Calculated results with some random noise added

Task: estimate the approximate HSE06 result for a complex of C-site S and Si-site P in 4H-silicon carbide [P63mc].
Answer: pairing energy for (P_Si–S_C)^+ formed from P_Si^+ + S_C^0 (positive if bound) 1.3 eV

Task: estimate the approximate HSE06 result for In on Hf's site next to Sr on Hf's site in monoclinic HfO2 [P21/c] (remark: the host may rearrange around In_Hf–Sr_Hf(-1); the host may rearrange around Sr_Hf(0)).
Answer: pairing energy for (In_Hf–Sr_Hf)^- formed from In_Hf^- + Sr_Hf^0 (positive if bound) 0.78 eV

Q: What does approximate HSE06 give for B on Al's site next to O on N's site in wurtzite AlN [P63mc]?
A: The pairing energy for (B_Al–O_N)^0 formed from B_Al^0 + O_N^0 (positive if bound) is 1.5 eV.

Task: estimate the approximate HSE06 result for Zr-site Ta in monoclinic zirconium oxide.
Answer: (0/+) CTL above the VBM 5.1 eV

Q: What does approximate HSE06 give for a complex of Ga-site Zr and Ga-site Ge in β-gallia [C2/m] (remark: at or just beyond a band edge in HSE06)?
A: The (0/2+) CTL above the VBM is 3.95 eV.

Task: estimate the approximate r²SCAN result for Zn diffusing interstitially in gallium(III) arsenide (GaAs) (q = +2).
Answer: energy barrier for three-dimensional migration 0.57 eV